Surrogate-model predictions

When Ag at an In site paired with a Sr_In substitution in c-In2O3 is calculated with ML-estimated HSE06, the binding energy for all-neutral constituents is 0.85 eV.
We ran ML-predicted HSE06 on a nearest-neighbor pair of interstitial Cl and a Mo atom occupying a Ga site in wurtzite GaN (remark: shallow levels aren't counted) and found that its transition level below conduction band (+1/0) is 1.04 eV.
We ran ML-HSE06 on the B_Hf-Ti_Hf pair in HfZrO4 in Pc (an ordered alloy) and found that its binding energy (Fermi level at the conduction band's bottom) is -0.47 eV.
We ran estimated HSE06 on substitutional Sb on the Ga site next to one In atom in place of a host Ga atom in ZB GaAs and found that its binding energy with the Fermi level at mid-gap is -0.02 eV.
When Ge migration by the interstitial mechanism in Si3N4 in P63/m (β-phase, charge -2) is calculated with ML-r2SCAN, the hopping barrier for long-range diffusion is 0.37 eV.
We ran surrogate r2SCAN on Zn(Zr) diffusing via V(Zr) [-6] in monoclinic ZrO2 and found that its migration energy is 2.19 eV.
When a complex of Cl in place of one C atom and Hf substituting for C in 4H-SiC in P63mc is calculated with ML-predicted HSE06 (remark: shallow levels aren't counted), the transition level above valence band (0/-1) is 2.8 eV.
When substitutional As on the Si site directly beside an interstitial Ni atom in SiGe, ordered as zinc blende (the real alloy is random) is calculated with ML-predicted HSE06 (remark: shallow levels aren't counted), the (+1/0) level measured from the valence band maximum is 1.02 eV.